Properties predicted by machine learning for known or invented materials (not calculations):

LiBa4B3N6 [Im-3m], Ba and Li on each other's sites, charge: 0
functional: ML-DFT-r2SCAN
site-exchange energy for two neighboring atoms: 2.16 eV

a-As₀.₃₈Te₀.₂₇Se₀.₂₁Ge₀.₁₄
functional: ML-r²SCAN+D3
remark: a learned potential made the glass
form. energy: 0.04 eV atom⁻¹

Sr3FeSbO7 [I4mm]
functional: ML-r²SCAN+U and HSE06
static dielectric constant: 20.6

Pd₈Ga₄Sn₉ [C2/c]
functional: ML-DFT-r2SCAN
heat of formation: -0.38 eV atom⁻¹

Ta2NbRh9 [P4/mmm], Nb and Ta on each other's sites, charge: 0
functional: ML-DFT-r2SCAN
site-exchange energy for two neighboring atoms: -0.01 eV

LuLiCdAuTe4 [R3m]
functional: ML-r²SCAN+rVV10
heat of formation: -0.76 eV atom⁻¹

Ir(001) on Si-ended Mo3Si(110) (A15 structure)
functional: ML-r²SCAN+rVV10
remark: this method failed a lab check
work of separation W_sep: 5.17 J m⁻²

CaZnSnO4 [Imma]
functional: ML-DFT-r2SCAN
mh: 2.69 m_0

CrAu on amorphous Al2O3
functional: ML-DFT-r2SCAN
remark: a learned potential made the glass; this method failed a lab check
EWF: 4.56 eV

NaAg2AuF9 [R-3m]
functional: ML-DFT-r2SCAN
heat of formation: -1.49 eV atom⁻¹

BiAs₂ [Pa-3]
functional: ML-r²SCAN+rVV10, quasi-harmonic to first order
direction-averaged linear expansion coefficient αL(300 K) computed with the r2SCAN functional: 10.4 10⁻⁶/K

CsCuF₄ [I4/mcm], Cs antisite on the F site, growth conditions most conducive to defect formation
functional: ML-r²SCAN with HSE06 band edges
remark: further charges may be stable
formation energy with the Fermi level at midgap: 1.77 eV